Estimates for ideal, clean interfaces

rock-salt PaAs (100) with a trigonal Co$_{2}$AlSi$_{2}$ (01$\bar{1}$1) overlayer
functional: surrogate r2SCAN+rVV10
work of separation: 2.28 J m-2

P3112 V6C5(0001) on P6322 BaAl2O4(0001)
functional: surrogate r2SCAN+rVV10
remark: this method failed a lab check: work of separation
work of separation: 2 J m-2

Fm-3m TaC(100) on Pnma BiF3(010)
functional: surrogate r2SCAN+rVV10
remark: this method failed a lab check: work of separation
work of separation: 0.9 J m-2

tetragonal barium tungstate (001) with a hexagonal beryllium (0001) overlayer
functional: surrogate r2SCAN+rVV10
remark: this method failed a lab check: work of separation
work of separation: 0.53 J m-2

hexagonal Nb$_{3}$S$_{4}$ (10$\bar{1}$0) with a cubic zirconium carbide (100) overlayer
functional: surrogate r2SCAN+rVV10
work of separation: 1.81 J m-2

P63mc MoN(10-10) on F-43m AlAs(110)
functional: surrogate r2SCAN+rVV10
remark: this method failed a lab check: work of separation
work of separation: 2.34 J m-2

R-3m PtTe(0001) on I4/mcm CoSn2(110)
functional: surrogate r2SCAN+rVV10
work of separation: 0.75 J m-2

cubic yttrium antimonide (100) with a tetragonal niobium arsenide (101) overlayer
functional: surrogate r2SCAN+rVV10
work of separation: 1.36 J m-2